Machine-learning estimates, not calculations

Within ML-r²SCAN+rVV10, tetragonal indium(101) on a tetragonal Ti₅Si₄(001) substrate is found to have a work per unit area to separate the interface into two free surfaces of 2.13 J/m2. Within ML-r²SCAN+rVV10, titanium disilicide (021) [Cmcm] on an orthorhombic phosphorus pentoxide (100) substrate (remark: this method failed a lab check: work of separation) is found to have a work per unit area to separate the interface into two free surfaces of 0.25 J/m2. Cmcm CaTi2O4(021) on I41/amd MoB(001) was studied in ML-r²SCAN+rVV10, where its work per unit area to separate the interface into two free surfaces equals 3.36 J/m2. trigonal Cs₂PtC₂(101̄0) on a hafnium oxide (011) [Pbca] substrate was studied in ML-r²SCAN+rVV10, where its work per unit area to separate the interface into two free surfaces equals 0.89 J/m2. Within ML-r²SCAN+rVV10, Fm-3m Ir2P(111) on P-3m1 La2O3(0001) (remark: this method failed a lab check: work of separation) is found to have a work per unit area to separate the interface into two free surfaces of 1.44 J/m2. Cmcm SrSn(010) on Pnma BaSi2O5(100) was studied in ML-r²SCAN+rVV10 (remark: this method failed a lab check: work of separation), where its work per unit area to separate the interface into two free surfaces equals 0.76 J/m2. Within ML-r²SCAN+rVV10, cubic Ti₃AlC(110) on a tetragonal NbIr(100) substrate is found to have a work per unit area to separate the interface into two free surfaces of 5.7 J/m2. cubic niobium(110) on a cubic PrHg(110) substrate was studied in ML-r²SCAN+rVV10, where its work per unit area to separate the interface into two free surfaces equals 2.54 J/m2. cubic lutetium monosulfide (100) on a cubic NdPt₂(110) substrate was studied in ML-r²SCAN+rVV10, where its work per unit area to separate the interface into two free surfaces equals 2.34 J/m2. Within ML-r²SCAN+rVV10, cubic sodium(111) on a cubic rhodium silicide (111) substrate is found to have a work per unit area to separate the interface into two free surfaces of 1.71 J/m2. Cmcm ZrSi2(021) on Pm-3m HoTl(110) was studied in ML-r²SCAN+rVV10, where its work per unit area to separate the interface into two free surfaces equals 2.29 J/m2. Within ML-r²SCAN+rVV10, the zirconium(0001)/fluorite-structured calcium fluoride (111) interface (remark: this method failed a lab check: a work of adhesion's change between two substrates) is found to have a reversible work per unit area to separate the interface into two free surfaces of 0.78 J/m2. cubic copper(100) on a monoclinic niobium triselenide (001) substrate was studied in ML-r²SCAN+rVV10, where its work per unit area to separate the interface into two free surfaces equals 1.5 J/m2. Within ML-r²SCAN+rVV10, hexagonal tungsten mononitride (0001) on a cubic potassium iodide (100) substrate (remark: this method failed a lab check: work of separation) is found to have a work per unit area to separate the interface into two free surfaces of 0.71 J/m2. Within ML-r²SCAN+rVV10, Ca(111) on Na2O(110) (antifluorite structure) (remark: this method failed a lab check: a work of adhesion's change between two substrates) is found to have a reversible work per unit area to separate the interface into two free surfaces of 1.05 J/m2. cubic holmium monosulfide (100) on a tetragonal silver zinc tin sulfide (001) substrate was studied in ML-r²SCAN+rVV10 (remark: this method failed a lab check: work of separation), where its work per unit area to separate the interface into two free surfaces equals 1.27 J/m2. Within ML-r²SCAN+rVV10, tetragonal molybdenum dioxide (001) on a hafnium oxide (001) [Pbca] substrate (remark: this method failed a lab check: work of separation) is found to have a work per unit area to separate the interface into two free surfaces of 2.23 J/m2. cubic RuGe(110) on a rhombohedral KYS₂(101̄4) substrate was studied in ML-r²SCAN+rVV10, where its work per unit area to separate the interface into two free surfaces equals 0.8 J/m2. Within ML-r²SCAN+rVV10, orthorhombic barium germanate (001) on an orthorhombic palladium tetrafluoride (010) substrate is found to have a work per unit area to separate the interface into two free surfaces of 1.38 J/m2. Within ML-r²SCAN+rVV10, tetragonal dihafnium silicide (211) on a cubic lanthanum monosulfide (100) substrate is found to have a work per unit area to separate the interface into two free surfaces of 1.63 J/m2. Within ML-r²SCAN+rVV10, P63/mcm Hf5Ge3(10-10) on P6/mmm NbAu2(10-11) is found to have a work per unit area to separate the interface into two free surfaces of 3.89 J/m2. rhombohedral Ti₅Al₂C₃(0001) on a rhombohedral NaRhO₂(0001) substrate was studied in ML-r²SCAN+rVV10 (remark: this method failed a lab check: work of separation), where its work per unit area to separate the interface into two free surfaces equals 0.91 J/m2. Within ML-r²SCAN+rVV10, orthorhombic Pt₂Ge₃(100) on a tungsten(110) [Pm3̄n] substrate is found to have a work per unit area to separate the interface into two free surfaces of 4.35 J/m2. Within ML-r²SCAN+rVV10, tetragonal Nb₅Te₄(100) on an orthorhombic Pd₂B(010) substrate is found to have a work per unit area to separate the interface into two free surfaces of 0.9 J/m2. Within ML-r²SCAN+rVV10, cubic potassium(100) on an orthorhombic gadolinium aluminate (001) substrate (remark: this method failed a lab check: work of separation) is found to have a work per unit area to separate the interface into two free surfaces of 0.56 J/m2. orthorhombic tungsten diphosphide (010) on a cubic lithium iodide (100) substrate was studied in ML-r²SCAN+rVV10 (remark: this method failed a lab check: work of separation), where its work per unit area to separate the interface into two free surfaces equals 0.21 J/m2. Within ML-r²SCAN+rVV10, tetragonal molybdenum disilicide (110) on a cubic palladium diantimonide (111) substrate is found to have a work per unit area to separate the interface into two free surfaces of 2.86 J/m2. cubic cesium tellurium bromide (111) on a cubic calcium fluoride (111) substrate was studied in ML-r²SCAN+rVV10, where its work per unit area to separate the interface into two free surfaces equals 0.25 J/m2. hexagonal molybdenum phosphide (101̄0) on a cubic lanthanum monosulfide (100) substrate was studied in ML-r²SCAN+rVV10, where its work per unit area to separate the interface into two free surfaces equals 2.24 J/m2. hexagonal samarium(0001) on a hexagonal strontium(0001) substrate was studied in ML-r²SCAN+rVV10, where its work per unit area to separate the interface into two free surfaces equals 1.3 J/m2. Within ML-r²SCAN+rVV10, cubic Ti₃InN(100) on a tetragonal magnesium antimonate (100) substrate (remark: this method failed a lab check: work of separation) is found to have a work per unit area to separate the interface into two free surfaces of 4.56 J/m2. Within ML-r²SCAN+rVV10, cubic hafnium carbide (100) on an orthorhombic YGe(010) substrate is found to have a work per unit area to separate the interface into two free surfaces of 1.66 J/m2.